# Approximate values from a learned model for real and hypothetical materials (not first-principles results)

According to ML-r2SCAN with HSE06's shift, melt-quenched amorphous (Al2O3)0.22(HfO2)0.439(CaO)0.341 (remark: a learned potential made the glass; this method failed a lab check) has an estimated E_g (Tauc) of 5.73 eV.

According to ML-r2SCAN with HSE06's shift, melt-quenched amorphous (SiO2)0.659(La2O3)0.156(SrO)0.185 (remark: a learned potential made the glass; this method failed a lab check) has an estimated E_g (Tauc) of 6.40 eV.